# Predictions of a model fitted to DFT for materials that may not exist

Task: estimate the ML-r²SCAN result for a La3Se4 contact to GaN(10-10).
Answer: interface energy E_int 1.1 J m⁻²

Q: What does ML-r²SCANh give for Ba3Eu2HgO12Sb2 (Cm, no. 8)?
A: The estimated band gap is 1.7 eV.

Task: estimate the ML-r²SCAN result for Ba2MgNb4O14Zn (R-3, no. 148).
Answer: static dielectric constant κ 18

Q: What does ML-r²SCAN give for Sc4SeSn (C2, no. 5)?
A: The ρ(300 K) is 124 micro-ohm cm.

Q: What does ML-r²SCAN give for Al2O3 covered by Nb3Ta (remark: a learned potential made the glass)?
A: The unrelaxed W_sep is 2.9 J m⁻².

Q: What does ML-r²SCAN give for Zn3Cr4As2Se12 (Pnma)?
A: The conduction-band effective mass is 1.1 m0.

Q: What does ML-r²SCAN+rVV10 give for P42/mnm IrO2(100) on Pbam Pb3O4(100) (remark: this method failed a lab check)?
A: The interfacial work of separation is 1.7 J m⁻².

Task: estimate the ML-r²SCAN+rVV10 result for non-crystalline Mg0.53La0.25Si0.17P0.05O0.548N0.548 (remark: a learned potential made the glass).
Answer: formation energy per atom (E_form) -2.1 eV per atom

Task: estimate the ML-r²SCAN+rVV10 result for the Re(10-10)/monolayer HfSe2 contact.
Answer: unrelaxed work of adhesion 1.6 J m⁻²

Q: What does ML-PBEsol + spin-orbit coupling give for TiRu3 (Pm-3m)?
A: The ρ(300 K) is 19 micro-ohm cm.

Task: estimate the ML-HSE06 result for non-crystalline Te17Ga16As9Se58 (remark: a learned potential made the glass).
Answer: estimated band gap excluding tail states 1.7 eV

Task: estimate the ML-r²SCAN+rVV10 result for a GeSb2Se4(0001) slab (R-3m, no. 166).
Answer: IP 5.4 eV